Estimated by a model fitted to DFT

| formula | functional | remark | W_sep [J/m^2] |
|---|---|---|---|
| Mo(100) deposited on BeO(11-20) | ML-r2SCAN+rVV10 | this method failed a lab check: work of separation | 2.04 |
| Li(110) deposited on Ta₂Se₃(10-1) | ML-r2SCAN+rVV10 | - | 1.46 |
| hexagonal CdS(11-20) deposited on SiO₂(001) [P4₁2₁2] | ML-r2SCAN+rVV10 | - | 1.5 |
| R-3m KLuS2(0001) on F-43m BeS(111)B | ML-r2SCAN+rVV10 | - | 0.33 |
| RbNdS₂(0001) deposited on WS₂(0001) | ML-r2SCAN+rVV10 | - | 0.22 |
| VP(10-10) deposited on NdS(100) | ML-r2SCAN+rVV10 | - | 1.42 |
| Si₃Ge(110) [diamond structure (100)] deposited on GaP(100) | ML-r2SCAN+rVV10 | - | 3.48 |
| SrBr₂(001) deposited on Bi₂S₃(100) | ML-r2SCAN+rVV10 | - | 0.43 |
| R-3m Sb(01-15) on R-3m GeSb2Te4(0001) | ML-r2SCAN+rVV10 | this method failed a lab check: work of separation | 0.24 |
| P-3m1 Ni2In3(10-10) on Fd-3m LaRh2(110) | ML-r2SCAN+rVV10 | - | 2.92 |
| SmRh(100) deposited on Mo₂N(101) | ML-r2SCAN+rVV10 | - | 4.71 |
| PtGe(001) deposited on ScVO₄(101) | ML-r2SCAN+rVV10 | this method failed a lab check: work of separation | 0.71 |
| MgF₂(100) deposited on rhombohedral LaAlO₃(11-20) | ML-r2SCAN+rVV10 | - | 1.73 |
| YPt₂(111) deposited on Sc₂O₂S(0001) | ML-r2SCAN+rVV10 | this method failed a lab check: work of separation | 1.17 |
| Pt₆Si₅(001) deposited on Ge(111) | ML-r2SCAN+rVV10 | this method failed a lab check: work of separation | 2.38 |
| InTaO₄(−111)/Ni(001) interface | ML-r2SCAN+rVV10 | this method failed a lab check: a work of adhesion's change between two substrates | 1.82 |
| TaN(10-11) [P-62m] deposited on Nb₃Sn(100) | ML-r2SCAN+rVV10 | - | 3.59 |
| NaF(001)/Ni(111) interface | ML-r2SCAN+rVV10 | this method failed a lab check: a work of adhesion's change between two substrates | 0.42 |
| Al(100) deposited on ZrS(001) | ML-r2SCAN+rVV10 | - | 0.72 |
| ThNi₂(0001) deposited on tetragonal ZrO₂(100) | ML-r2SCAN+rVV10 | this method failed a lab check: work of separation | 1.72 |
| CaCrO₄(100) deposited on BaSnF₆(11-20) | ML-r2SCAN+rVV10 | - | 0.4 |
| Cmcm YGe3(021) on Cmcm DyCl3(001) | ML-r2SCAN+rVV10 | this method failed a lab check: work of separation | 0.46 |
| PtIn₂(111) deposited on AuZn(110) | ML-r2SCAN+rVV10 | - | 1.7 |
| PrCd(100) deposited on MgAs₄(101) | ML-r2SCAN+rVV10 | this method failed a lab check: work of separation | 2.79 |